# Properties predicted by machine learning for known or invented materials

Formula  Space group  Case  Theory  Total energy change on exchanging the positions of two nearby atoms [eV]
Ba₂O₄Sn  Cmce, No. 64  single Sn ↔ Ba site swap, charge: 0  ML-DFT (r2SCAN)  4.86
BiCaCuO₆  P-31c, No. 163  single Bi ↔ Cu site swap, charge: 0  ML-DFT (r2SCAN)  1.47
CuGeO₃  R3c, No. 161  single Ge ↔ Cu site swap, charge: 0  ML-DFT (r2SCAN)  1.56
HfV4Mn5  P4/mmm  Mn and V on each other's sites, charge: 0  ML-DFT (r2SCAN)  0.19
Cu₂MoO₆  Pc, No. 7  single Cu ↔ Mo site swap, charge: 0  ML-DFT (r2SCAN)  2.21
Co₂Si₂Zr  I4/mmm, No. 139  single Co ↔ Si site swap, charge: 0  ML-DFT (r2SCAN)  2.80
SSb₃Y₅  P6₃/mcm, No. 193  single Sb ↔ Y site swap, charge: 0  ML-DFT (r2SCAN)  5.05
Mg2In9Ga  P4/mmm  Ga and Mg on each other's sites, charge: 0  ML-DFT (r2SCAN)  -0.04
As₄CdIn₄Se  R3m, No. 160  single Cd ↔ In site swap, charge: 0  ML-r2SCAN+rVV10  0.16
As₈GaIn₇  F-43m, No. 216  single Ga ↔ In site swap, charge: 0  ML-r2SCAN+rVV10  -0.17
Ag₂CdO₃SeSi  Cm, No. 8  single Ag ↔ Cd site swap, charge: 0  ML-DFT (r2SCAN)  0.27
Hf₂LaRh₂  I4/mmm, No. 139  single Hf ↔ Rh site swap, charge: 0  ML-DFT (r2SCAN)  2.48
CaMn₂O₄  R3m, No. 160  single Ca ↔ Mn site swap, charge: 0  ML-r2SCAN+U  1.24
In₂O₅  Cc, No. 9  single In ↔ O site swap, charge: 0  ML-r2SCAN+rVV10  4.18
SrIn6  P4/nbm  In and Sr on each other's sites, charge: 0  ML-DFT (r2SCAN)  1.62
BC₄KO₈  Cmcm, No. 63  single K ↔ B site swap, charge: 0  ML-DFT (r2SCAN)  4.86
CdCoP2O7  Pnma  Co and P on each other's sites, charge: 0  ML-DFT (r2SCAN)  3.44
LaNa₆Sb₃  R-3m, No. 166  single Na ↔ La site swap, charge: 0  ML-r2SCAN+rVV10  0.74
GdHf₂LaO₇  Imma, No. 74  single Gd ↔ La site swap, charge: 0  ML-DFT (r2SCAN)  -0.03
Ca₃Cl₁₂Ge₂  C2/m, No. 12  single Ge ↔ Ca site swap, charge: 0  ML-r2SCAN+rVV10  0.92
CaPd2Ag  Fm-3m  Ca and Pd on each other's sites, charge: 0  ML-DFT (r2SCAN)  1.68
BeGa2O4  P21/m  Be and Ga on each other's sites, charge: 0  ML-DFT (r2SCAN)  1.02
MnO  Fm-3m, No. 225  single Mn ↔ O site swap, charge: 0  ML-DFT (r2SCAN)  10.23
BGa₇N₈  Cm, No. 8  single Ga ↔ B site swap, charge: 0  ML-DFT (r2SCAN)  -0.74
Mo₇P₆  P2/m, No. 10  single Mo ↔ P site swap, charge: 0  ML-DFT (r2SCAN)  3.57
Ir₂Si₂Sr  P2₁/c, No. 14  single Ir ↔ Si site swap, charge: 0  ML-DFT (r2SCAN)  3.64
C₂LaMo  Pnma, No. 62  single Mo ↔ La site swap, charge: 0  ML-DFT (r2SCAN)  4.58
YAl7N8  Cm  Al and Y on each other's sites, charge: 0  ML-DFT (r2SCAN)  -1.14
YPd2As  Pnma  Pd and As on each other's sites, charge: 0  ML-DFT (r2SCAN)  1.91
CaSiSr  Pnma, No. 62  single Ca ↔ Sr site swap, charge: 0  ML-DFT (r2SCAN)  0.35
CoRh₂S₄  Fd-3m, No. 227  single Co ↔ Rh site swap, charge: 0  ML-DFT (r2SCAN)  0.83
O₄PbZn₂  Imma, No. 74  single Pb ↔ Zn site swap, charge: 0  ML-DFT (r2SCAN)  0.78